## Cs4GaRh3O8 (space group R-3m)
ML-r2SCAN shifted to the HSE06 gap results
predicted absorption onset relative to the band gap: 0.168 eV

## InAlF4 (space group Pnma)
ML-r2SCAN shifted to the HSE06 gap results
predicted absorption onset relative to the band gap: 0.234 eV

## La2MnTaN5 (space group P21)
ML-r2SCAN shifted to the HSE06 gap results
predicted absorption onset relative to the band gap: 0.142 eV

## KSbBr₆ (space group C2/c)
ML-r2SCAN+rVV10 shifted to the HSE06 gap results
predicted absorption onset relative to the band gap: 0.174 eV

## HTaO₃ (space group P4/mbm)
ML-r2SCAN shifted to the HSE06 gap results
predicted absorption onset relative to the band gap: 0.825 eV

## SrSc2Br8 (space group C2/m)
ML-r2SCAN+rVV10 shifted to the HSE06 gap results
predicted absorption onset relative to the band gap: 0.159 eV

## Mn₂Sr₂O₂SeS (space group Cm)
ML-r2SCAN shifted to the HSE06 gap results
predicted absorption onset relative to the band gap: 0.251 eV

## O₂ReF₅ (space group P1̄)
ML-r2SCAN+rVV10 shifted to the HSE06 gap results
predicted absorption onset relative to the band gap: 0.028 eV

## Cu₂Al₃Sc₃Sr₆O₁₇ (space group P6₃)
ML-r2SCAN+U shifted to the HSE06 gap results
predicted absorption onset relative to the band gap: 0.070 eV

## Au₂MgO₄ (space group I4₁/a)
ML-r2SCAN shifted to the HSE06 gap results
predicted absorption onset relative to the band gap: 0.186 eV

## Mg4Ca3Sb2O12 (space group C2/c)
ML-r2SCAN shifted to the HSE06 gap results
predicted absorption onset relative to the band gap: 0.260 eV

## ZrCaGe₂O₇ (space group C2)
ML-r2SCAN shifted to the HSE06 gap results
predicted absorption onset relative to the band gap: 0.158 eV